Within ML-r2SCAN, Zr3Zn2Ag8F24 in P21 is found to have an effective mass (holes) of 23 m_0.

Within ML-r2SCAN+rVV10, CsKS₃Sn in #2 is found to have an effective mass (holes) of 4 m_0.

Sr6Ti6Al2PtO23 in P3m1 was studied in ML-r2SCAN, where its effective mass (holes) equals 4 m_0.

Within ML-r2SCAN+rVV10, C24H16N2 in Cm is found to have an effective mass (holes) of 5 m_0.

Within ML-r2SCAN, In6GaTe3As5 in P3m1 is found to have an effective mass (holes) of 0.5 m_0.

CaRu2O6 in C2221 was studied in ML-r2SCAN, where its effective mass (holes) equals 4 m_0.

Within ML-r2SCAN, Ge₉N₁₀O₃ in #38 is found to have an effective mass (holes) of 2.8 m_0.

Within ML-r2SCAN, AgNp₂O₈Sb in #82 is found to have an effective mass (holes) of 7 m_0.

CdCl₈Mn₃ in #166 was studied in ML-r2SCAN+U+rVV10, where its effective mass (holes) equals 4 m_0.

Within ML-r2SCAN, Hf₂O₅Sr in #71 is found to have an effective mass (holes) of 2.1 m_0.

Within ML-r2SCAN, LiScO2 in P21/c is found to have an effective mass (holes) of 1.9 m_0.

Mg₁₆OS₁₅ in #217 was studied in ML-r2SCAN, where its effective mass (holes) equals 3.0 m_0.